Approximate values: calculated results with some random noise added.

The approximate HSE energy change on moving the impurity from the main interface site to a substitutional site in the first silicon atomic layer for GaP on Si(001) with Al incorporated on Si sites at the interface (impurity sheet density 1.69×10¹⁴ cm⁻²) is about 0.0 eV.
Within the approximate HSE approximation, the E_rel (Ge site, Si₀.₅Ge₀.₅ atomic layer 2, main interface site = 0) for Bi in place of Ge or Si at the interface of Si0.5Ge0.5 on Ge(001) (1.55×10¹⁴ per cm²) (remark: the alloy is an ordered stand-in) takes the value about -0.02 eV.
Approximate r²SCAN | Ge substituting for Al, Ga or In at the In₀.₅Al₀.₅As/In₀.₅Ga₀.₅As(001) interface (impurity sheet density 1.44×10¹⁴ cm⁻²) | E_rel (In site, In₀.₅Ga₀.₅As atomic layer 2, main interface site = 0) | -0.03 eV
For an interstitial hydrogen atom at the interface of In₀.₂₅Ga₀.₇₅As grown on (001)-oriented GaAs (impurity sheet density 1.56×10¹⁴ cm⁻²), the interstitial energy in the In₀.₂₅Ga₀.₇₅As interior with respect to the main interface site at the approximate HSE level of theory is about 0.0 eV.
System: In in place of Al or Ga at the interface of Al0.25Ga0.75N on GaN(0001) (2.85×10¹⁴ per cm²); functional: approximate r²SCAN; energy to move the impurity from the main interface site to the Ga site in the fifth GaN atomic layer: about 0.04 eV.
In the approximate HSE description of substitutional P on Ge or Si sites at the Ge/Si(111) interface (impurity sheet density 1.95×10¹⁴ cm⁻²), the energy for Si-site substitution in the third atomic layer of Si with respect to the main interfacial site is about 0.0 eV.
We consider Ga- or In-site Ge at the In₀.₅Ga₀.₅As-on-InP(001) interface (impurity sheet density 1.43×10¹⁴ cm⁻²), for which the approximate r²SCAN energy on the In site in the first atomic layer of InP relative to the main interface site is 0.1 eV.
In the approximate r²SCAN description of interstitial chlorine at the interface of germanium grown on (001)-oriented silicon (impurity sheet density 1.69×10¹⁴ cm⁻²) (remark: another sort of site lies lower), the energy change on moving the impurity from the main interface site to a substitutional site in the germanium interior is about -0.61 eV.
For Se in place of Ge or Si at the interface of Si0.5Ge0.5 on Si(110) (1.19×10¹⁴ per cm²) (remark: the alloy is an ordered stand-in), the approximate r²SCAN relative energy (Ge site in bulk-like Si₀.₅Ge₀.₅ vs. main interface site) is about -0.02 eV.
The approximate r²SCAN prediction for the energy change on moving the impurity from the main interface site to a substitutional site in the silicon interior of substitutional P on Ge or Si sites at the Ge/Si(001) interface (impurity sheet density 1.69×10¹⁴ cm⁻²) is -0.1 eV.
